Surrogate-model predictions for known or invented materials:

crystal & space group & method & intrinsic resistivity at 300 K [μΩ-cm] \\
\hline
palladium gallium telluride PdGaTe$_2$ & #166 & ML-r²SCAN & 35.6 \\
Hf$_2$TaTe$_3$Au & #139 & ML-GGA-PBEsol & 59 \\
Ti3WO & I4/mmm & ML-GGA-PBEsol & 26.1 \\
Y$_8$Ga$_7$Ge$_8$Au & #182 & ML-GGA-PBEsol & 60 \\
intermetallic TiV$_2$Ga$_6$ & #65 & ML-r²SCAN & 31.6 \\
intermetallic Pd$_4$AgGa & #12 & ML-GGA-PBEsol & 5.1 \\
magnesium copper nickel germanide Mg$_4$Cu$_3$NiGe$_4$ & #38 & ML-PBEsol+SOC & 15.3 \\
intermetallic Co$_2$Ru & #63 & ML-PBEsol+SOC & 23.2 \\
TaMoC & P-3m1 & ML-r²SCAN & 16.9 \\
Hf$_3$Cl$_2$N & #164 & ML-PBEsol+SOC & 76 \\
Ac3SnS2 & Pmma & ML-r²SCAN & 41.9 \\
CrHf$_4$Si$_3$Ge$_4$ & #153 & ML-r²SCAN & 44.8 \\
Ta$_{15}$Zr$_5$Si$_{12}$N$_4$ & #193 & ML-r²SCAN & 89 \\
HfC8 & P6/mmm & ML-r²SCAN & 17.4 \\
Ti12SiGe3O8 & C2/m & ML-r²SCAN & 96 \\
DyCu10Pd3N & I4mm & ML-r²SCAN & 13.5 \\
Sc5Hf2Se4 & C2/m & ML-r²SCAN & 114 \\
intermetallic CoAl$_3$ & #139 & ML-r²SCAN & 26.1 \\
intermetallic PaCu$_2$Ga$_2$ & #139 & ML-r²SCAN & 23.5 \\
strontium cobalt arsenide SrCoAs$_2$ & #129 & ML-GGA-PBEsol & 30.4 \\
Au$_3$Pd$_6$Ga$_9$Mg$_2$Ca$_2$ & #44 & ML-r²SCAN & 28.6 \\
intermetallic Ni$_2$Tl$_3$ & #164 & ML-r²SCAN & 23.7 \\
gallium molybdenum carbide GaMo$_2$C$_2$ & #166 & ML-r²SCAN & 44.0 \\
Mn$_5$SbP$_4$Pd$_{12}$ & #164 & ML-PBEsol+SOC & 50 \\
thorium dicarbide & #15 & ML-r²SCAN & 11.0 \\
CrFe2Te6Pd9Rh3 & Ibam & ML-r²SCAN & 78 \\
Pt$_4$ScYLaCa & #6 & ML-PBEsol+SOC & 18.6 \\
cadmium silicide Cd$_2$Si & #62 & ML-r²SCAN & 31.4 \\
manganese zinc gallium silicide Mn$_4$Zn$_2$GaSi & #160 & ML-GGA-PBEsol & 61 \\
intermetallic Au$_2$Al$_2$Sn & #139 & ML-r²SCAN & 12.6 \\
lithium nickel silicide LiNi$_2$Si & #225 & ML-GGA-PBEsol & 6.4 \\
platinum niobium telluride Pt$_2$NbTe$_2$ & #139 & ML-PBEsol+SOC & 42.0 \\